Surrogate-model predictions

compound, method, remark, interfacial work of separation [J/m2]
Pm-3m TmIn3(100) on P-3m1 MgBr2(0001), ML-estimated r2SCAN+rVV10, this method failed a lab check: work of separation, 0.4
tetragonal XeIF7 (001) on top of orthorhombic Na2S5 (011), ML-estimated r2SCAN+rVV10, -, 0.4